Output of a DFT surrogate for possibly hypothetical materials (not first-principles results):

MgGeO3 in No. 148, neutral Ge-site vacancy, Ge-rich limit by ML-r2SCAN meta-GGA => defect formation energy 11.01 eV
La2Pt4AuAl3 in No. 115, neutral Au-site vacancy, Au-rich limit by ML-r2SCAN meta-GGA => defect formation energy 0.87 eV
Zr3Rh4Zn4 in No. 121, neutral Rh-site vacancy, Rh-rich limit by ML-r2SCAN meta-GGA => defect formation energy 2.11 eV
BaCaHfMoO6 in No. 216, neutral O-site vacancy, O-rich limit by ML-r2SCAN meta-GGA => defect formation energy 5.87 eV
La3Ni3Sn4O5 in No. 227, neutral Ni-site vacancy, Ni-rich limit by ML-r2SCAN meta-GGA => defect formation energy 0.56 eV
NbIr2C in No. 14, neutral Nb-site vacancy, Nb-rich limit by ML-r2SCAN meta-GGA => defect formation energy 3.65 eV
MnCoAl5 in No. 63, neutral Mn-site vacancy, Mn-rich limit by ML-r2SCAN meta-GGA => defect formation energy 1.33 eV
GdNpTiTe5Se in No. 139, neutral Gd-site vacancy, Gd-rich limit by ML-r2SCAN meta-GGA => defect formation energy 5.32 eV
FrSbTeO6 in No. 74, neutral Te-site vacancy, Te-rich limit by ML-r2SCAN meta-GGA => defect formation energy 10.03 eV
CsLuSe2 in No. 194, neutral Se-site vacancy, Se-rich limit by ML-r2SCAN+rVV10 => defect formation energy 4.96 eV
Pb2CoTeO6 in P21/c, neutral Pb vacancy, Pb-rich by ML-r2SCAN+U => defect formation energy 4.62 eV
Zn2Sn3Ga3 in No. 5, neutral Zn-site vacancy, Zn-rich limit by ML-r2SCAN meta-GGA => defect formation energy 0.42 eV
FeRh3Al4 in No. 123, neutral Fe-site vacancy, Fe-rich limit by ML-r2SCAN meta-GGA => defect formation energy 0.47 eV
Sc3TiZn4 in No. 123, neutral Zn-site vacancy, Zn-rich limit by ML-r2SCAN meta-GGA => defect formation energy 1.64 eV
Ti3NiMo2O in No. 160, neutral Mo-site vacancy, Mo-rich limit by ML-r2SCAN meta-GGA => defect formation energy 2.53 eV
PrNiGe in P-62m, neutral Pr vacancy, Pr-rich by ML-r2SCAN meta-GGA => defect formation energy 3.34 eV